ML-r²SCAN predicts that CuTaSe2 (P63/mmc) has a C11 of 155 GPa. ML-r²SCAN gives Hf3Zr3NiMg2 (P-62m) an ε″ (interband, 1.25 eV) of 28.